Calculated results with some random noise added

{"compound": "monoclinic HfO2", "space_group": "P21/c", "system": "Nb_Hf-Sn_Hf pair", "method": "approximate HSE06", "E_B (neutral) [eV]": 0.33}